# Approximate values from a learned model for known or invented materials (not simulated directly)

Crystal, Symmetry, Method, Result
Cl12 Li1 V5, "C2/m, no. 12", ML-r²SCAN+U+rVV10, lowest plasma frequency 0.06 eV
Ca3 In1 Sc2 Y6, "R-3m, no. 166", ML-r2SCAN, mean sound speed 2.82 km/s
Y3Pd4Rh2Sn2, Immm, ML-r2SCAN, volume 19.8 Å³ per atom
Ag1 F8 Fe2 Ge1, "P-1, no. 2", ML-HSE06, reflectance below the gap 0.0638